These calculated values have been blurred a little, so none is exact

We ran approximate HSE06 on Ca on Hf's site next to interstitial Cu in monoclinic HfO2 (P21/c) and found that its +1/0 thermodynamic level below the CBM is 4.28 eV.